Estimates for ideal, clean interfaces

According to ML-estimated r2SCAN+rVV10, Ibam SiSe2(110) on Cmcm AgCuS(110) has a work of separation per unit area of 0.43 J m-2.